Read every value below as a machine-learned estimate of what the stated method would give, not as a calculation or measurement. Some random noise has been added.

[surrogate r2SCAN] The bulk-to-interface segregation energy for an interstitial Fe atom at the boundary between SiGe(001) and a film of Pd3Sn (remark: an idealized interface) is -1.8 eV.
Next is Ge containing interstitial Cl attached to a vacancy with one Se on neighbouring lattice sites, where surrogate HSE06 puts the trapping energy (energy released when the neutral cluster binds one more neutral interstitial) at 2.78 eV.
For the TiN(001)/lithium niobate-type LiTaO3(11-20) interface with F at an areal density of 12.3 nm^-2 (remark: this method failed a lab check: a work of adhesion's change between two substrates), we find the surrogate r2SCAN+rVV10 film-substrate work of separation (including relaxation, with the impurity remaining on the surface where it is more stable) to be about 1.1 J/m2.
The entry for the nearest-neighbour configuration of interstitial Co and Cl substituting for Ge in germanium records the surrogate HSE06 pair stabilization energy (energy saved by combining two neutral defects into a neutral complex) as 1.5 eV.
For the relaxed interfacial work of separation for the interface between Mo(110) and rock salt-type NaCl(110) containing N at 9.1 atoms per nm² (remark: not checked against measurements), the surrogate r2SCAN value is 0.3 J/m2.
Within surrogate HSE06, the defect-pair binding energy for the Fe-on-Zn substitution and the F_i defect on neighbouring sites in ZnO (P63mc) (remark: all defects neutral) comes to about 3.3 eV.
